Surrogate-model predictions

Formula  Theory  Work of separation [J/m²]
Fm-3m ZrB12(110) deposited on I4/mcm CoSn2(101)  estimated r2SCAN+rVV10  2.4